* amorphous Zr0.87Mg0.13O0.37N: ML-r2SCAN+rVV10 (remark: a learned potential made the glass) formation energy per atom (E_form) -2.14 eV per atom
* amorphous Zr0.62Si0.21Y0.17O0.766N0.766: ML-r2SCAN+rVV10 (remark: a learned potential made the glass) formation energy per atom (E_form) -2.53 eV per atom
* amorphous Ge53Si11Te9Se27: ML-r2SCAN+rVV10 (remark: a learned potential made the glass) formation energy per atom (E_form) -0.01 eV per atom
* amorphous Sb28S37Se35: ML-r2SCAN+rVV10 (remark: a learned potential made the glass) formation energy per atom (E_form) -0.08 eV per atom
* amorphous K9Sb9S82: ML-r2SCAN+rVV10 (remark: a learned potential made the glass) formation energy per atom (E_form) -0.11 eV per atom
* amorphous (SiO2)0.701(Na2O)0.156(P2O5)0.143: ML-r2SCAN+rVV10 (remark: a learned potential made the glass) formation energy per atom (E_form) -2.72 eV per atom
* amorphous Sb7Te43S50: ML-r2SCAN+rVV10 (remark: a learned potential made the glass) formation energy per atom (E_form) 0.08 eV per atom
* amorphous Ge33As8Sb9Se50: ML-r2SCAN+rVV10 (remark: a learned potential made the glass) formation energy per atom (E_form) -0.12 eV per atom
* amorphous Sn11Ge34Sb22Te33: ML-r2SCAN+rVV10 (remark: a learned potential made the glass) formation energy per atom (E_form) 0.05 eV per atom
* amorphous Fe66Zr5B29: ML-DFT (r2SCAN) (remark: a learned potential made the glass) formation energy per atom (E_form) -0.04 eV per atom
* amorphous Ge12Sb7Se22S59: ML-r2SCAN+rVV10 (remark: a learned potential made the glass) formation energy per atom (E_form) -0.07 eV per atom
* amorphous Zr0.68Al0.17Zn0.1Si0.05O1.556N0.173: ML-r2SCAN+rVV10 (remark: a learned potential made the glass) formation energy per atom (E_form) -3.20 eV per atom
* amorphous B73Si14H7N6 at 2.393 g/cm³: ML-r2SCAN+rVV10 (remark: a learned potential made the glass) formation energy per atom (E_form) 0.12 eV per atom
* amorphous Ge26Si11P33Se30: ML-r2SCAN+rVV10 (remark: a learned potential made the glass) formation energy per atom (E_form) -0.07 eV per atom
* amorphous Si48Te35Ni17 oxide: ML-r2SCAN+rVV10 (remark: a learned potential made the glass) formation energy per atom (E_form) -2.12 eV per atom
* amorphous Zr0.6Hf0.4O1.128N0.581: ML-r2SCAN+rVV10 (remark: a learned potential made the glass) formation energy per atom (E_form) -2.97 eV per atom
* amorphous (Al2O3)0.331(WO3)0.561(La2O3)0.108: ML-r2SCAN+rVV10 (remark: a learned potential made the glass) formation energy per atom (E_form) -2.82 eV per atom
* amorphous (HfO2)0.691(CaO)0.262(P2O5)0.047: ML-r2SCAN+rVV10 (remark: a learned potential made the glass) formation energy per atom (E_form) -3.56 eV per atom
* amorphous Sn5Sb56Te18Se21: ML-r2SCAN+rVV10 (remark: a learned potential made the glass) formation energy per atom (E_form) -0.03 eV per atom
* amorphous (SiO2)0.699(HfO2)0.208(Al2O3)0.093: ML-r2SCAN+rVV10 (remark: a learned potential made the glass) formation energy per atom (E_form) -3.11 eV per atom
* Si₃₃.₅Al₇.₄O₂₁.₃N₃₇.₈ glass: ML-r2SCAN+rVV10 (remark: a learned potential made the glass) formation energy per atom (E_form) -1.71 eV per atom
* amorphous (Al2O3)0.274(HfO2)0.369(BaO)0.357: ML-r2SCAN+rVV10 (remark: a learned potential made the glass) formation energy per atom (E_form) -3.41 eV per atom
* amorphous As3Te56Se41: ML-r2SCAN+rVV10 (remark: a learned potential made the glass) formation energy per atom (E_form) 0.10 eV per atom
* amorphous Ge24Sb12Se64: ML-r2SCAN+rVV10 (remark: a learned potential made the glass) formation energy per atom (E_form) -0.19 eV per atom